These calculated values have been blurred a little, so none is exact.

Turning to Al on Zn's site next to In on Zn's site in zinc-blende ZnSe (F-43m), the approximate hybrid DFT (HSE06) metastable trap depth E_c − E_t (2+/+) amounts to -0.35 eV.
We consider silicon-site phosphorus complexed with a hydrogen interstitial defect in alpha-quartz SiO₂ (P3₂21) (remark: P_Si–H_i(+2) is lower with its parts further apart), for which the approximate hybrid DFT (HSE06) metastable trap depth E_c − E_t (2+/+) is 4.57 eV.
Applied to aluminum-site gallium complexed with aluminum-site hafnium in theta-Al₂O₃ (C2/m), approximate hybrid DFT (HSE06) gives the metastable trap depth E_c − E_t (+/0) as about 1.37 eV.
Question: For oxygen-site carbon complexed with zirconium-site yttrium in m-ZrO₂, what is the metastable trap depth E_c − E_t (+/0) in approximate hybrid DFT (HSE06)? Answer: about 2.10 eV.
Modelling oxygen-site fluorine complexed with magnesium-site gallium in MgO with approximate hybrid DFT (HSE06), one finds that the metastable trap depth E_c − E_t (+/0) is about 1.91 eV.
Checked the approximate hybrid DFT (HSE06) metastable trap depth E_c − E_t (5+/4+) for N on O's site next to Sr on Hf's site in HfZrO4 (Pc, an ordered alloy) and got 5.58 eV.
Note on F on O's site next to a vacancy of Ti in rutile TiO2 (P42/mnm) (remark: sensitive to the host's soft mode; F_O–v_Ti can rearrange into a lower defect): metastable trap depth E_c − E_t (-/2-) with approximate hybrid DFT (HSE06) is 1.58 eV.
The entry for a hydrogen interstitial defect in cubic Y₂O₃ records the approximate hybrid DFT (HSE06) metastable trap depth E_c − E_t (0/-) as 3.83 eV.
With approximate hybrid DFT (HSE06), the metastable trap depth E_c − E_t (+/0) for zirconium-site magnesium complexed with zirconium-site niobium in monoclinic ZrO₂ (remark: the host may rearrange around Mg_Zr–Nb_Zr(+1)) is about 3.5 eV.
The approximate hybrid DFT (HSE06) functional places the metastable trap depth E_c − E_t (4-/5-) for a vacant hafnium site complexed with a hydrogen interstitial defect in tetragonal HfSiO₄ (I4₁/amd) (remark: v_Hf–H_i(-5) may not be converged) at about 2.09 eV.
Approximate hybrid DFT (HSE06) metastable trap depth E_c − E_t (-/2-) for zirconium-site titanium complexed with a native oxygen interstitial in monoclinic ZrO₂: 3.5 eV.
What does approximate hybrid DFT (HSE06) give for the metastable trap depth E_c − E_t (2-/3-) of oxygen-site nitrogen complexed with a vacant aluminum site in rhombohedral LaAlO₃ (R3̄c)? about 2.95 eV.
Question: For aluminum-site germanium complexed with aluminum-site germanium in corundum (Al₂O₃) (remark: some electrons of Ge_Al–Ge_Al(-4) may be the host's own), what is the metastable trap depth E_c − E_t (3-/4-) in approximate hybrid DFT (HSE06)? Answer: about 0.18 eV.
Here the metastable trap depth E_c − E_t (2-/3-) for oxygen-site carbon complexed with hafnium-site tantalum in monoclinic HfZrO₄ (Pc, alloy with ordered site occupancy) is given by approximate hybrid DFT (HSE06) as 0.58 eV.
For nitrogen-site carbon complexed with aluminum-site calcium in AlN, approximate hybrid DFT (HSE06) gives the metastable trap depth E_c − E_t (2+/+) as about 4.74 eV.
Property: metastable trap depth E_c − E_t (2+/+); system: oxygen-site carbon complexed with oxygen-site carbon in low quartz (SiO₂) (remark: the host may rearrange around C_O–C_O(+2)); approximate hybrid DFT (HSE06) value: about 5.83 eV.
